38SiO2·37ZrO2·25HfO2 glass
functional: ML-r2SCAN+rVV10
remark: a learned potential made the glass
energy of formation: -3.4 eV atom⁻¹

a-Si2Ta2O9 gate dielectric on monolayer MoSe2
functional: ML-r2SCAN with hybrid band edges
remark: a learned potential made the glass; this method failed a lab check
ΔEc (barrier for electrons): 0.9 eV